These calculated values have been blurred a little, so none is exact.

The approximate HSE06 (-3/0) transition level below the conduction band for a F atom occupying an O lattice site neighboring a Nb atom occupying a Hf lattice site in monoclinic HfO$_{2}$ (#14) (remark: some electrons of F_O–Nb_Hf(-3) may be the host's own) is about 0.51 eV.
The (-1/0) acceptor level below the conduction band that approximate HSE06 assigns to B on Si's site next to a vacancy of O in HfSiO4 (I41/amd) is 1.75 eV.
In approximate HSE06, the (0/+1) donor level below the conduction band associated with an Al atom occupying a Si lattice site neighboring a F atom occupying an O lattice site in HfSiO$_{4}$ (#141) is 7.03 eV.
Modelling an aluminum–nitrogen divacancy in 2H-AlN (remark: at or just beyond a band edge in HSE06) with approximate HSE06, one finds that the (-3/-2) triple acceptor level below the conduction band is about -0.6 eV.
Q: What is the approximate HSE06 (+1/+2) double donor level below the conduction band for an In atom occupying a Zn lattice site neighboring a Sn atom occupying a Zn lattice site in wurtzite ZnO? A: 0.56 eV.
The approximate HSE06 prediction for the (-1/0) acceptor level below the conduction band of a Si atom occupying a Ga lattice site neighboring a vacant Ga site in α-GaN is about 2.1 eV.
Within approximate HSE06, the (+2/+4) transition level below the conduction band for a C atom occupying an O lattice site neighboring a C atom occupying an O lattice site in monoclinic HfO$_{2}$ (#14) (remark: C_O–C_O(+4) has rearranged away from the named sites; a level of C_O–C_O may be missing) comes to about 3.62 eV.
Within the approximate HSE06 approximation, the (-1/+1) transition level below the conduction band for a F atom occupying an O lattice site neighboring a vacant O site in hexagonal La$_{2}$O$_{3}$ takes the value 0.7 eV.
As for a Hf atom occupying a Si lattice site neighboring a Si-on-N antisite in beta-Si$_{3}$N$_{4}$ (#176), the (-1/0) acceptor level below the conduction band with approximate HSE06 comes out at 2.1 eV.
The value we adopt for the approximate HSE06 (-3/+1) transition level below the conduction band of a Nb atom occupying a Ti lattice site neighboring a vacant Ti site in rutile TiO$_{2}$ (#136) (remark: sensitive to the host's soft mode; the host may rearrange around Nb_Ti–v_Ti(+1)) is about 2.1 eV.
